Predictions of a model fitted to DFT for known or invented materials (not first-principles results).

With ML-r2SCAN, we obtain for a neutral B-site vacancy in B₂TaFe in #139 (B-rich conditions) a formation energy of 1.0 eV.
With ML-HSE06, we obtain for ordered Sn₀.₇₅Si₀.₂₅S₂ in #12 an estimated band gap of 1.9 eV.
With ML-HSE06, we obtain for the (100) surface of AcBN₂ in #5 (from the bulk band edges) an ionization energy of 3.6 eV.
With ML-r2SCAN, we obtain for InTiTaO6 in P312 a static dielectric constant of 39.
Calculations on the (101) surface of DyLiOTe in #129 with ML-r2SCAN yield a surface energy of 0.7 J/m2.
Calculations on Te vacancy in La4Si2O7Te3 in I41/amd (in the growth that favours it most) with ML-r2SCAN with HSE06 band edges (remark: further charges may be stable) yield a formation energy with Fermi level in mid gap of 1.1 eV.
Calculations on the interchange of one Pd atom and one B atom in Pd₃B₂ in #14 (charge: 0) with ML-r2SCAN yield an energy to exchange two nearby atoms of 2.3 eV.
Calculations on a-SiTaSrON (26.2 at.% Si, 8 at.% Ta, 2.2 at.% Sr, 41.3 at.% O and 22.2 at.% N) with an ML model of a learned potential yield a density of 4.0 g/cm³.